A fitted model's guesses for possibly hypothetical materials:

ML-HSE06 run on BaIn2ZrN4 [I-42m] finished: estimated band-gap energy = 2.06 eV
ML-r2SCAN run on Sr3La3Y2Zr4 (-311) [P1] finished: electron work function = 2.86 eV